# Predictions of a model fitted to DFT for real and hypothetical materials (not first-principles results)

Calculations on MgNi3(P2O7)2 (P21/c) with ML-r2SCAN+U yield an energy offset of the next same-spin conduction band of 0.00 eV. Calculations on rhombohedral NiSrBaGe (R3m) with ML-r2SCAN+rVV10 yield an interband imaginary permittivity ε″ at 3 eV of 4.42.